Within ML-r²SCAN + SOC, CaScO(AsO4) in C2/c is found to have a valence spin splitting coefficient α of 0.0000 eV Å. BiCuVO5 in P21/c was studied in ML-r²SCAN + SOC, where its valence spin splitting coefficient α equals 0.0000 eV Å. tetragonal AgCu2TaS4 in #121 was studied in ML-r²SCAN + SOC, where its valence spin splitting coefficient α equals 0.1043 eV Å. Within ML-r²SCAN + SOC, Si4O6Se in P21/c is found to have a valence spin splitting coefficient α of 0.0000 eV Å. Within ML-r²SCAN + SOC, tetragonal BiNAt in #129 is found to have a valence spin splitting coefficient α of 0.0000 eV Å. Within ML-r²SCAN + SOC, orthorhombic K5BeSiHO6 in #38 is found to have a valence spin splitting coefficient α of 0.0302 eV Å. triclinic Ni(IO3)2 in #2 was studied in ML-r²SCAN + SOC, where its valence spin splitting coefficient α equals 0.0000 eV Å. TlAlGeTe3 in P21/m was studied in ML-r²SCAN + SOC, where its valence spin splitting coefficient α equals 0.0000 eV Å. YLi3Te3 in R-3 was studied in ML-r²SCAN + SOC, where its valence spin splitting coefficient α equals 0.0000 eV Å. Within ML-r²SCAN + SOC, triclinic C10H10Br2Ti2N2 in #2 is found to have a valence spin splitting coefficient α of 0.0000 eV Å. Within ML-r²SCAN + SOC, orthorhombic CaBi2(O2)(PO4)2 in #43 is found to have a valence spin splitting coefficient α of 0.2272 eV Å. Within ML-r²SCAN + SOC, C12H18N2Mn in P-1 is found to have a valence spin splitting coefficient α of 0.0000 eV Å. Within ML-r²SCAN + SOC, rhombohedral Y4Sc3CrF24 in #148 is found to have a valence spin splitting coefficient α of 0.0000 eV Å. CaAgScTe3 in Cmcm was studied in ML-r²SCAN + SOC, where its valence spin splitting coefficient α equals 0.0000 eV Å. Within ML-r²SCAN + SOC, CsCaSb in Pnma is found to have a valence spin splitting coefficient α of 0.0000 eV Å. monoclinic BaGeSe3 in #12 was studied in ML-r²SCAN + SOC, where its valence spin splitting coefficient α equals 0.0000 eV Å. Within ML-r²SCAN + SOC, tetragonal Pb(SCN)F in #139 is found to have a valence spin splitting coefficient α of 0.0000 eV Å. monoclinic C4Pb4BrN2NaO3 in #15 was studied in ML-r²SCAN + SOC, where its valence spin splitting coefficient α equals 0.0000 eV Å. trigonal BaMn(GeO4)2 in #147 was studied in ML-r²SCAN + SOC, where its valence spin splitting coefficient α equals 0.0000 eV Å. monoclinic Ge8H12Hf2 in #15 was studied in ML-r²SCAN + SOC, where its valence spin splitting coefficient α equals 0.0000 eV Å. Within ML-r²SCAN + SOC, rhombohedral RbKPb2Cl6 in #146 is found to have a valence spin splitting coefficient α of 0.3505 eV Å. Within ML-r²SCAN + SOC, trigonal Mg2TeS in #156 is found to have a valence spin splitting coefficient α of 0.0950 eV Å. Ba3Si14Se8 in P63/mcm was studied in ML-r²SCAN + SOC, where its valence spin splitting coefficient α equals 0.0000 eV Å. Within ML-r²SCAN + SOC, Rb3Ca2NbO6 in Fddd is found to have a valence spin splitting coefficient α of 0.0000 eV Å. rhombohedral Tl2TcW3O12 in #166 was studied in ML-r²SCAN + SOC, where its valence spin splitting coefficient α equals 0.0000 eV Å. Lu6HfZr2Tl2O16 in C2/m was studied in ML-r²SCAN + SOC, where its valence spin splitting coefficient α equals 0.0000 eV Å. triclinic C4H10O in #1 was studied in ML-r²SCAN + SOC, where its valence spin splitting coefficient α equals 0.0492 eV Å. Se4H4BaO6 in P21/c was studied in ML-r²SCAN + SOC, where its valence spin splitting coefficient α equals 0.0000 eV Å. triclinic C28H26Cl6N4Te in #2 was studied in ML-r²SCAN + SOC, where its valence spin splitting coefficient α equals 0.0000 eV Å. KC3O4N3 in C2/m was studied in ML-r²SCAN + SOC, where its valence spin splitting coefficient α equals 0.0000 eV Å. Within ML-r²SCAN + SOC, In3H6C6Cl4O in P21/c is found to have a valence spin splitting coefficient α of 0.0000 eV Å. trigonal Cr2SnHg6O13 in #144 was studied in ML-r²SCAN + SOC, where its valence spin splitting coefficient α equals 0.1201 eV Å.